# Surrogate-model predictions for real and hypothetical materials (not calculations)

an ML model of a dielectric-dependent hybrid with spin–orbit coupling run on β-(AlxGa1−x)2O3 (x = 0.25)/β-Al0.75In0.5Ga0.75O3 heterojunction on a (001) β-Al0.5Ga1.5O3 substrate (remark: this method failed a lab check) finished: hole barrier from the first layer into the second = -0.2 eV